Estimated by a model fitted to DFT

Q: What does ML-predicted HSE06 give for Te substituting for O paired with substitutional W on the Zr sublattice in monoclinic ZrO2 (remark: shallow levels aren't counted)?
A: The transition level above valence band (+8/+6) is 0.36 eV.

Q: What does ML-estimated HSE06 give for a vacancy on the Ga site paired with a Ni atom at an interstitial site in β-Ga2O3 (remark: shallow levels aren't counted)?
A: The -1/-2 thermodynamic level (from VBM) is 4.06 eV.

Task: estimate the ML-HSE06 result for Zr in place of one Ti atom paired with a missing Ti atom in anatase TiO2 (I41/amd) (remark: shallow levels aren't counted).
Answer: 0/-4 level, VBM-referenced 1.87 eV

Task: estimate the ML-estimated HSE06 result for Fe at a site normally held by Sc next to Te at a site normally held by O in bixbyite Sc2O3 (remark: shallow levels aren't counted).
Answer: thermodynamic charge transition level (+5/+4) from the valence band 0.06 eV

Task: estimate the ML-predicted HSE06 result for a complex of Cl substituting for O and a Na_i interstitial in cubic Y2O3 (Ia-3) (remark: shallow levels aren't counted).
Answer: +2/+1 charge-state transition energy above the VBM 4.77 eV

Task: estimate the ML-HSE06 result for the In_Al substitutional defect and Mo occupying one Al site side by side in w-AlN (remark: shallow levels aren't counted).
Answer: position of the +3/+2 level above the VBM 0.94 eV

Q: What does surrogate HSE06 give for a Ti_Hf substitution paired with a K_i interstitial in monoclinic HfO2 (remark: shallow levels aren't counted)?
A: The +2/+1 level relative to the VBM is 0.25 eV.

Task: estimate the ML-HSE06 result for the Mg_Si-Cr_i complex in β-Si3N4 (remark: shallow levels aren't counted).
Answer: thermodynamic charge transition level (+2/+1) from the valence band 0.62 eV

Task: estimate the estimated HSE06 result for a nearest-neighbor pair of substitutional Nb on the Ga sublattice and Lu on the Ga site in hexagonal GaN (remark: shallow levels aren't counted).
Answer: transition level above valence band (+1/0) 2.7 eV

Q: What does estimated HSE06 give for P replacing a Ge atom beside Cl substituting for O in rutile GeO2 (P42/mnm) (remark: shallow levels aren't counted)?
A: The transition level for +2/0 relative to the VBM is 2.92 eV.

Q: What does ML-HSE06 give for Cl at a site normally held by P paired with substitutional As on the In site at nearest-neighbour distance in zinc-blende InP (F-43m) (remark: shallow levels aren't counted)?
A: The +2/+1 charge-state transition energy above the VBM is 1.07 eV.

Task: estimate the estimated HSE06 result for O in place of one N atom beside substitutional In on the Si sublattice in orthorhombic Si2N2O (remark: shallow levels aren't counted).
Answer: thermodynamic charge transition level (0/-2) from the valence band 5.3 eV

Task: estimate the ML-HSE06 result for the 1NN complex of Mg substituting for Zn with the Mn interstitial in InGaZnO4 (P2/m) (an ordered alloy) (remark: shallow levels aren't counted).
Answer: energy of the +1/0 transition above the valence band top 2.73 eV

Task: estimate the surrogate HSE06 result for a Li_i interstitial beside nitrogen at a silicon site in 4H-SiC (remark: shallow levels aren't counted).
Answer: energy of the +2/+1 transition above the valence band top 1.1 eV

Task: estimate the ML-HSE06 result for the first-neighbour pair formed by C on the Ge sublattice and one Pt atom in place of a host Ge atom in germanium (remark: shallow levels aren't counted).
Answer: 0/-1 thermodynamic level (from VBM) 0.49 eV

Task: estimate the ML-predicted HSE06 result for the Ca_Si-Ca_Si pair in α-quartz SiO2 (remark: shallow levels aren't counted).
Answer: location of ε(-2/-3) above the valence band edge 4.77 eV

Task: estimate the surrogate HSE06 result for F on the O site paired with substitutional In on the Zr sublattice in zircon, ZrSiO4 (remark: shallow levels aren't counted).
Answer: E(0/-2) − E_VBM 5.63 eV

Task: estimate the ML-HSE06 result for the Zr_Sn-F_i pair in rutile SnO2 (remark: shallow levels aren't counted).
Answer: location of ε(0/-1) above the valence band edge 1.11 eV

Task: estimate the ML-predicted HSE06 result for the nearest-neighbour configuration of C occupying one Mg site and the Cu interstitial in MgO (Fm-3m) (remark: shallow levels aren't counted).
Answer: transition level above valence band (-1/-2) 5.51 eV

Q: What does surrogate HSE06 give for a Fe interstitial beside a Bi_Si substitution in silicon (remark: shallow levels aren't counted)?
A: The +1/0 thermodynamic level (from VBM) is 1.05 eV.

Task: estimate the surrogate HSE06 result for the V_Be defect adjacent to the Lu_Be substitutional defect in wurtzite BeO (remark: shallow levels aren't counted).
Answer: -1/-3 charge-state transition energy above the VBM 9.27 eV

Task: estimate the estimated HSE06 result for Fe substituting for In paired with a missing In atom in bixbyite In2O3 (remark: shallow levels aren't counted).
Answer: E(+2/+1) − E_VBM 0.47 eV

Task: estimate the surrogate HSE06 result for the W_Al-Li_i pair in rhombohedral LaAlO3 (R-3c) (remark: shallow levels aren't counted).
Answer: transition level above valence band (+2/+1) 4.35 eV

Task: estimate the ML-estimated HSE06 result for Sc on Ce's site next to Sn on Ce's site in ceria (CeO2) (remark: shallow levels aren't counted).
Answer: ε(+1/-1) − E_V 0.93 eV

Task: estimate the ML-estimated HSE06 result for Ge on Zr's site next to Re on Zr's site in Hf0.5Zr0.5O2 in hafnia's polar orthorhombic form, with Hf and Zr in alternate (001) planes (remark: shallow levels aren't counted).
Answer: (+3/+2) level measured from the valence band maximum 2.63 eV

Q: What does surrogate HSE06 give for the Fe_La-Ge_La pair in hexagonal La2O3 (remark: shallow levels aren't counted)?
A: The position of the +2/+1 level above the VBM is 0.94 eV.

Task: estimate the ML-HSE06 result for an extra, interstitial sulfur atom beside substitutional iron on the zinc sublattice in zinc-blende ZnS (F-43m) (remark: shallow levels aren't counted).
Answer: energy of the +2/+1 transition above the valence band top 0.22 eV

Task: estimate the estimated HSE06 result for C on O's site next to In on Al's site in α-Al2O3 (R-3c) (remark: shallow levels aren't counted).
Answer: transition level above valence band (+6/+4) 0.92 eV

Task: estimate the surrogate HSE06 result for substitutional Ta on the Mo site directly beside the Y_Mo substitutional defect in bulk 2H-MoS2 (remark: shallow levels aren't counted).
Answer: -1/-2 ionization level above the VBM 0.42 eV

Task: estimate the ML-predicted HSE06 result for Na at a Zn site paired with an extra, interstitial C atom in B4 ZnO (remark: shallow levels aren't counted).
Answer: ε(+1/0) − E_V 1.67 eV

Q: What does ML-HSE06 give for a nearest-neighbor pair of an oxygen atom occupying a nitrogen site and arsenic at a nitrogen site in h-BN (remark: shallow levels aren't counted)?
A: The thermodynamic charge transition level (0/-1) from the valence band is 5.08 eV.

Task: estimate the ML-estimated HSE06 result for the Sc-on-Zn substitution and the P_Zn substitutional defect on neighbouring sites in sphalerite ZnSe (remark: shallow levels aren't counted).
Answer: +2/0 ionization level above the VBM 1.4 eV